Learned estimates of DFT results for real and hypothetical materials (not simulated directly)

Ga$_{9}$LaSr$_{2}$ (P-3m1)
functional: ML-DFT (r2SCAN)
L*: 83.3

C26H34N4O10 (P-1)
functional: ML-r²SCAN+rVV10
energy offset of the second conduction band from the first: 0.21 eV

Ga$_{7}$Cu$_{2}$Ca$_{3}$ (R-3m)
functional: ML-DFT (r2SCAN)
mass density: 5.49 g/cm³

Ir$_{3}$UBa$_{2}$O$_{12}$ (C2/m)
functional: ML-DFT (r2SCAN)
highest spin moment in any atom-centred sphere: 0.55 μ_B